Estimates only: a machine-learned model predicted what each named method would give, and no value below is a calculation or measurement. Some random noise has been added.

Checked the ML-estimated r2SCAN+rVV10 work of separation for the Cu3Au (111)/Al-ended Ti2AlN (0001) (211 MAX type) boundary decorated with 11.1 atoms of Ti per square nanometre (remark: this method has passed no lab check, and failed one on pairs that react) and got 3.96 J/m2.
The ML-estimated HSE06 E_bind (positive = bound) for neutral pair from neutral constituents for a gold-on-silicon substitution neighboring a rhenium-on-silicon substitution in zinc-blende SiGe (compositionally ordered alloy) is 0.34 eV.
The ML-estimated HSE06 binding energy of the complex (energy cost of separating the pair) for neutral pair from neutral constituents for a Mg dopant on a W site adjacent to Cl at an interstitial site (Mg_{W}–Cl_{i}) in 2H-WSe2 is about 0.8 eV.
For a system consisting of the Cr (110)/YSi (111) (CrB type) interface after the addition of 5.3 atoms of O per square nanometre (remark: not checked against measurements), the ML-estimated r2SCAN relaxed adhesion energy (work per area to split the interface, minimized over which surface keeps the impurity) is 2.44 J/m2.
The value we adopt for the ML-estimated HSE06 pair binding energy (neutral pair from neutral constituents, > 0 is attractive) of a complex of S on a lattice site and F on a lattice site in diamond-cubic Ge is 2.11 eV.
For a system consisting of the Cr (110)-on-NbB (111) (CrB type) interface carrying 0.20 ML of H (remark: this method has passed no lab check, and failed one on pairs that react), the ML-estimated r2SCAN+rVV10 work of separation after relaxation is 4.06 J/m2.
Density functional theory with ML-estimated r2SCAN puts the interfacial segregation energy (energy at the preferred interface site, taking the semiconductor interior as zero) for the VGe2/Si (111) heterointerface hosting one Be atom in place of a host Si atom (remark: an idealized interface) at -2.2 eV.
In the case of Sb on a host lattice site in the interfacial region of TiN/Si (111) (remark: an idealized interface), the dopant segregation energy (positive if the dopant prefers the semiconductor interior to every interface site) from ML-estimated r2SCAN is -0.60 eV.
When substitutional Ge on the Si site located at the Si (111)/Zr2Si boundary (remark: an idealized interface) is treated with ML-estimated r2SCAN, the best-site segregation energy is 0.0 eV.
For a system consisting of a Li dopant on a Ge site adjacent to a Sc dopant on a Ge site in zinc-blende Si0.5Ge0.5 (F-43m, no. 216, compositionally ordered alloy), the ML-estimated HSE06 binding energy (positive if they attract) (between neutral defects) is 3.2 eV.
With ML-estimated HSE06, the neutral complex binding energy for Br substituting for S in the first coordination shell of a single Br atom replacing S in single-layer WS2 is 1.10 eV.
In the case of C at an interstitial site located at the Si (110)/Pt3In (relaxed from COD 9009698) boundary (remark: an idealized interface), the best-site segregation energy (interface minus semiconductor interior) from ML-estimated r2SCAN is -1.4 eV.
With ML-estimated r2SCAN+rVV10, the impurity-modified work of separation for the Ir (111)-on-MgWO4 (010) (wolframite type) interface carrying 10.2 atoms of H per square nanometre (remark: this method failed a lab check: a work of adhesion's change between two substrates) is about 0.45 J/m2.
At the ML-estimated HSE06 level, the complex binding energy (neutral defects, positive = bound) for Si on O's site next to interstitial H in cubic Y2O3 (Ia-3) is 3.5 eV.
Within ML-estimated HSE06, the binding energy (positive if they attract) (between neutral defects) for the phosphorus–chromium complex (P_Ge–Cr_Ge) in zincblende SiGe (an ordered alloy) comes to 1.3 eV.
The predicted binding energy (positive if they attract) (between neutral defects) for a zinc interstitial defect next to ruthenium incorporated on the zirconium sublattice in zircon-type ZrSiO₄, using ML-estimated HSE06, is 5.5 eV.
Within the ML-estimated HSE06 approximation, the Eb (neutral pair from neutral constituents, positive = bound) for the Cl(O)–Ru(Al) center in rhombohedral LAO takes the value about 1.3 eV.
The ML-estimated HSE06 value of the interstitial trapping energy for an extra S atom between lattice sites added to the vacancy-dopant cluster C3V in Si (remark: all defects neutral) is 4.3 eV.
